triclinic C$_{5}$H$_{7}$BrO$_{2}$La (space group P$\bar{1}$) | ML-r²SCAN+rVV10 shifted to the HSE06 gap | direct absorption at 589 nm: 0.0 per μm
tetragonal BeZnSi$_{2}$As$_{4}$ (space group I$\bar{4}$2m) | ML-r²SCAN shifted to the HSE06 gap | direct absorption at 589 nm: 3.3 per μm
C7H10CuF6NS2 (space group C2/c) | ML-r²SCAN+rVV10 shifted to the HSE06 gap | direct absorption at 589 nm: 0.0 per μm
tetragonal CrCo$_{2}$Ag$_{2}$WF$_{13}$ (space group P422) | ML-r²SCAN+U shifted to the HSE06 gap | direct absorption at 589 nm: 0.0 per μm
monoclinic Li$_{14}$Mg$_{2}$AlSnO$_{12}$ (space group P2$_{1}$/c) | ML-r²SCAN shifted to the HSE06 gap | direct absorption at 589 nm: 0.2 per μm
K2AgAsCl6 (space group R-3) | ML-r²SCAN+rVV10 shifted to the HSE06 gap | direct absorption at 589 nm: 0.0 per μm
orthorhombic Ca$_{6}$Sn$_{3}$B$_{2}$O$_{15}$ (space group Cmce) | ML-r²SCAN shifted to the HSE06 gap | direct absorption at 589 nm: 0.0 per μm
Ga3HfF7 (space group Cm) | ML-r²SCAN shifted to the HSE06 gap | direct absorption at 589 nm: 0.0 per μm
orthorhombic ordered Na$_{0.5}$Li$_{0.5}$F (space group Pnma) | ML-r²SCAN shifted to the HSE06 gap | direct absorption at 589 nm: 0.0 per μm
monoclinic C$_{5}$H$_{5}$SF$_{2}$ (space group P2$_{1}$/m) | ML-r²SCAN+rVV10 shifted to the HSE06 gap | direct absorption at 589 nm: 0.0 per μm
CsScHRuBr6F3 (space group C2/m) | ML-r²SCAN shifted to the HSE06 gap | direct absorption at 589 nm: 5.9 per μm
monoclinic SrSi(PO$_{4}$)$_{2}$ (space group C2/m) | ML-r²SCAN shifted to the HSE06 gap | direct absorption at 589 nm: 0.0 per μm
monoclinic K$_{3}$PaI$_{6}$ (space group P2$_{1}$/c) | ML-r²SCAN+rVV10 shifted to the HSE06 gap | direct absorption at 589 nm: 0.2 per μm
tetragonal Nd$_{2}$NiO$_{4}$ (space group I4/mmm) | ML-r²SCAN+U shifted to the HSE06 gap | direct absorption at 589 nm: 0.0 per μm
monoclinic Ba$_{3}$O$_{2}$F$_{2}$ (space group C2/m) | ML-r²SCAN+rVV10 shifted to the HSE06 gap | direct absorption at 589 nm: 0.0 per μm
monoclinic MgMo(PO$_{4}$)$_{2}$ (space group C2/m) | ML-r²SCAN+U shifted to the HSE06 gap | direct absorption at 589 nm: 0.1 per μm
monoclinic C$_{4}$H$_{6}$S$_{10}$ (space group P2$_{1}$/c) | ML-r²SCAN+rVV10 shifted to the HSE06 gap | direct absorption at 589 nm: 0.0 per μm
orthorhombic TlH$_{2}$OBr (space group Pmma) | ML-r²SCAN+rVV10 shifted to the HSE06 gap | direct absorption at 589 nm: 0.0 per μm
CoAuS2 (space group P63/mmc) | ML-r²SCAN shifted to the HSE06 gap | direct absorption at 589 nm: 0.8 per μm
monoclinic Na$_{2}$MnP$_{5}$O$_{15}$ (space group P2$_{1}$/m) | ML-r²SCAN+U shifted to the HSE06 gap | direct absorption at 589 nm: 0.0 per μm
monoclinic SrLuCuGaO$_{5}$ (space group Cm) | ML-r²SCAN shifted to the HSE06 gap | direct absorption at 589 nm: 0.0 per μm
monoclinic C$_{8}$H$_{4}$BrN$_{2}$OTl (space group P2$_{1}$/c) | ML-r²SCAN+rVV10 shifted to the HSE06 gap | direct absorption at 589 nm: 0.0 per μm
triclinic C$_{12}$H$_{11}$BrO$_{4}$ (space group P$\bar{1}$) | ML-r²SCAN+rVV10 shifted to the HSE06 gap | direct absorption at 589 nm: 0.0 per μm
tetragonal PbCo$_{2}$Mn$_{2}$O$_{8}$ (space group I4$_{1}$cd) | ML-r²SCAN+U shifted to the HSE06 gap | direct absorption at 589 nm: 0.3 per μm